{"compound": "AlNiBiO", "space_group": "P4/nmm", "system": "(102) surface plane", "method": "ML-r²SCAN", "adsorption energy of NH2 by r2SCAN [eV]": -0.7}
{"compound": "Ag5SbS4(010) (Cmc21)/SnTe(111) (Fm-3m) heterojunction", "method": "ML-r²SCAN+rVV10 with HSE06 band edges", "valence offset (film less substrate) [eV]": -1.6}